Learned estimates of DFT results for materials that may not exist:

We ran ML-r²SCAN+rVV10 on 71.8ZnO-19.2Ga2O3-9B2O3 glass (mol%) (remark: a learned potential made the glass) and found that its formation energy relative to the pure elements is -1.86 eV atom⁻¹.

When a neutral U vacancy in UMn2B6 (space group Immm) (U-rich) is calculated with ML-r2SCAN meta-GGA, the formation energy E_f is 3.42 eV.

When BaCa2Zn6 (space group Immm) is calculated with ML-r2SCAN meta-GGA, the bare plasma frequency ω_pl is 4.19 eV.

When Co3Ga2Mo (space group P-3m1, trigonal) is calculated with ML-r2SCAN meta-GGA, the compression modulus is 202 GPa.

We ran ML-r²SCAN with HSE06's shift on Al0.51Sr0.27Hf0.22O0.692N0.522 glass (remark: a learned potential made the glass; this method failed a lab check) and found that its predicted optical band gap (Tauc) is 3.79 eV.

We ran ML-r²SCAN with HSE06's shift on 36.1Lu2O3-63.9ZnO glass (mol%) (remark: a learned potential made the glass; this method failed a lab check) and found that its predicted optical band gap (Tauc) is 3.49 eV.

We ran ML-RPBE on the (103) facet of HfPt2Si2 (space group I4/mmm, tetragonal) and found that its energy of sulfur adsorption with the revised Perdew–Burke–Ernzerhof (RPBE) functional is -1.52 eV.

We ran ML-r2SCAN meta-GGA on BaMg2O5Zr3 (space group I4/mmm, tetragonal) (remark: without LO-TO splitting) and found that its top zone-centre optical mode is 580 cm^-1.